Machine-learning estimates (not simulated directly):

When Si0.66Ti0.34O1.74N0.17 glass is calculated with an ML model of a learned potential, the volumetric mass density is 2.73 g/cm3. We ran ML-r2SCAN on a neutral titanium monovacancy in titanium silicon carbide (Ti3SiC2) (#194) (Ti-rich) and found that its energy of formation is 5.24 eV. We ran ML-r2SCAN on DySbTi (#139) and found that its plasma frequency ωp is 2.27 eV. When Ba3Sr3Sc2Al3BiO15 (C2/c) is calculated with ML-HSE06, the predicted bandgap is 4.38 eV. We ran ML-r2SCAN on a dilute solid solution of cobalt in body-centered cubic zinc and found that its solution energy relative to the elemental solute is 0.30 eV. When amorphous Si91Ni9 oxynitride with 40% N is calculated with ML-r2SCAN with HSE06's shift (remark: a learned potential made the glass; this method failed a lab check), the predicted optical gap E_opt from Tauc extrapolation is 4.36 eV. We ran ML-r2SCAN+rVV10 on monolayer arsenene on Cu(110) and found that its unrelaxed interfacial cleavage energy is 1.26 J/m2. When a LaOs2/β-Ga2O3(-201) Schottky contact is calculated with ML-r2SCAN, the interfacial energy is -3.23 J/m2.